Estimated by a model fitted to DFT

Task: estimate the ML-predicted r2SCAN+rVV10 result for trigonal HfS2 (0001) with a face-centered cubic Al (110) overlayer (remark: this method failed a lab check: work of separation).
Answer: work of separation 0.6 J/m²

Task: estimate the ML-predicted r2SCAN+rVV10 result for Sb(0001) on Ti-ended Ti2AlN(0001) (211 MAX structure) (remark: this method has passed no lab check, and failed one on pairs that react).
Answer: work of separation 2.8 J/m²